Machine-learning estimates, not calculations

Calculations on Hf on Al's site next to K on Al's site in alpha-Al2O3 (R-3c) with ML-estimated HSE06 (remark: shallow levels aren't counted) yield a transition level above valence band (+3/+2) of 0.05 eV.